Estimates from a network trained on simulations for real and hypothetical materials:

Task: estimate the ML-r²SCAN+rVV10 with HSE06 band edges result for Ru(0001) on olivine-type BeAl2O4(100).
Answer: electron Schottky barrier 5.27 eV

Task: estimate the ML-r²SCAN+rVV10 with HSE06 band edges result for Rh(001) on ZnTiO3(0001) (ilmenite structure).
Answer: electron Schottky barrier 2.08 eV

Task: estimate the ML-r²SCAN+rVV10 with HSE06 band edges result for K(110) on TiO2-ended BaTiO3(001) (cubic perovskite structure).
Answer: electron Schottky barrier -0.26 eV

Q: What does ML-r²SCAN+rVV10 with HSE06 band edges give for Ir(001) on KCl(001) (rock salt structure)?
A: The electron Schottky barrier is 3.19 eV.